Approximate values: calculated results with some random noise added.

The approximate r2SCAN data give the E(dopant in AlAs) − E(dopant in GaAs) for Te in place of As at the interface of AlAs on GaAs(001) (1.56×10¹⁴ per cm²) as about 0.04 eV.
Modelling Mg on Si's site next to P on Si's site in 4H-SiC (P63mc) with approximate HSE06, one finds that the (+/0) thermodynamic transition level below the conduction band edge is about 2.58 eV.
In approximate r2SCAN, the upper limit of the migration energy within the (2 0 -1) plane associated with gold hopping between interstitial positions in Al₂O₃ (C2/m, #12, θ-phase, -1 charge state) (remark: In r2SCAN a form with the displaced host atom further from the guest, or the host further rearranged, lies up to 0.5 eV below the lowest compact form) is 3.28 eV.
The approximate r2SCAN functional places the pairing energy ((B_C-B_C) (q = -2) formed from B_C (q = -1) + B_C (q = -1), isolated defects minus complex) for B_C–B_C in 3C-SiC (F-43m, #216) at -0.58 eV.
For Mn in place of Ga or In at the interface of In0.25Ga0.75N on GaN(0001) (2.85×10¹⁴ per cm²) (remark: a nearly equal site gives another shift), the interface segregation energy with respect to a bulk-like site in In₀.₂₅Ga₀.₇₅N expected from approximate r2SCAN is about 0.06 eV.
What does approximate r2SCAN give for the solute segregation energy ΔE_seg referenced to a bulk-like site in Si of Al replacing Ge or Si at the interface between Ge and the Si(110) substrate (areal density 1.59 × 10¹⁴ cm⁻²)? -0.5 eV.
The short answer is that the approximate HSE06 interface segregation energy with respect to a bulk-like site in Si₀.₅Ge₀.₅ for Al_Ge or Al_Si at the Si₀.₅Ge₀.₅/Ge(001) heterointerface (areal density 1.55 × 10¹⁴ cm⁻²) (remark: the alloy is an ordered stand-in) is about -0.23 eV.
Modelling Cl_O–Sn_Ga in monoclinic Ga₂O₃ with approximate HSE06, one finds that the pairing energy (neutral pair from neutral constituents, isolated defects minus complex) is -0.7 eV.
In the case of Ga in Ru at 800 K, the GB segregation free energy from approximate r2SCAN is about -0.81 eV.
The barrier to long-range migration in three dimensions that approximate HSE06 assigns to gold hopping between interstitial positions in Al₂O₃ (R-3c, #167, corundum, +1 charge state) is about 1.10 eV.
The entry for F_O–V_Si in zircon (ZrSiO₄) (remark: F_O–v_Si can rearrange into a lower defect) records the approximate r2SCAN energy of the lowest-lying structure found with net charge -3 and pair distance 3.32 Å, referenced to the closest pair as 2.42 eV.
For reference, the approximate r2SCAN E(Si site, 6th atomic layer of Si) − E(main interface site) for the Si₀.₅Ge₀.₅/Si(111) heterostructure with an interfacial Ge or Si atom replaced by Mg (areal density 1.95 × 10¹⁴ cm⁻²) (remark: the alloy is an ordered stand-in) is 0.52 eV.
For reference, the approximate r2SCAN GB segregation free energy for S-doped hcp-Co at 700 K is -0.32 eV.
The valence band offset ΔE_v (positive if lower in the second layer) that approximate HSE06 with spin–orbit coupling assigns to the In₀.₂₅Al₀.₃₁₂₅Ga₀.₄₃₇₅N–Al₀.₅Ga₀.₅N heterointerface, coherently strained to (0001)-oriented GaN (remark: this method failed a lab check: barrier for holes) is 0.24 eV.
